Surrogate-model predictions

carbon (C) (Fd-3m, #227), interstitial iron diffusion, diamond-cubic, q = 0 / surrogate r²SCAN / migration barrier 1.27 eV
silicon carbide (SiC) (P6<sub>3</sub>mc, #186), vacancy-mediated copper diffusion on the silicon sublattice, 4H, q = -1 / ML-estimated HSE06 / migration barrier 4.38 eV
zinc sulphide (ZnS) (F-43m, #216), interstitial arsenic diffusion, zinc-blende, q = +3 / ML-r²SCAN / migration barrier 1.18 eV
zinc telluride (ZnTe) (F-43m, #216), interstitial yttrium diffusion, zinc-blende, q = +1 / ML-estimated r²SCAN / migration barrier 1.22 eV
yttria (Y<sub>2</sub>O<sub>3</sub>) (Ia-3, #206), vacancy-mediated lutetium diffusion on the yttrium sublattice, bixbyite, q = -3 / ML-r²SCAN / migration barrier 2.91 eV
beryllium oxide (BeO) (P6<sub>3</sub>mc, #186), interstitial germanium diffusion, wurtzite, q = 0 / ML-r²SCAN / migration barrier 1.07 eV
yttrium oxyfluoride (YOF) (R-3m, #166), interstitial chromium diffusion, rhombohedral, q = +1 / surrogate r²SCAN / migration barrier 2.02 eV
TiO2 (P42/mnm), As migration by the vacancy mechanism, rutile, on O's site, paired with a vacancy of O, charge +1 / ML-predicted HSE06 / migration barrier 1.81 eV
Si2N2O (Cmc21), Cl migration by the vacancy mechanism, orthorhombic, on N's site, paired with a vacancy of N, charge +1 / estimated r²SCAN / migration barrier 4.57 eV
ZnO (P63mc), In migration by the vacancy mechanism, wurtzite, on Zn's site, paired with a vacancy of Zn, charge -1 / estimated HSE06 / migration barrier 1.24 eV
calcium fluoride (CaF<sub>2</sub>) (Fm-3m, #225), interstitial rhenium diffusion, fluorite-type, q = +2 / ML-HSE06 / migration barrier 2.33 eV
copper(I) oxide (Cu<sub>2</sub>O) (Pn-3m, #224), interstitial tungsten diffusion, cuprite, q = +1 / ML-predicted HSE06 / migration barrier 1.1 eV
aluminum oxide (Al<sub>2</sub>O<sub>3</sub>) (R-3c, #167), interstitial zinc diffusion, corundum, q = 0 / ML-HSE06 / migration barrier 1.4 eV
indium phosphide (InP) (F-43m, #216), vacancy-mediated carbon diffusion on the phosphorus sublattice, zinc-blende, q = 0 / ML-estimated r²SCAN / migration barrier 2.22 eV
tin dioxide (SnO<sub>2</sub>) (P4<sub>2</sub>/mnm, #136), interstitial gallium diffusion, rutile, q = +1 / surrogate r²SCAN / migration barrier 0.66 eV
AlAs (F-43m), Ta migration by the interstitial mechanism, zinc-blende, charge +4 / ML-r²SCAN / migration barrier 2 eV